Q: What does ML-r2SCANh give for ordered Mg0.625Zn0.375O (space group P4/mmm, tetragonal) (remark: without LO-TO splitting)?
A: The top optical phonon is 607 cm-1.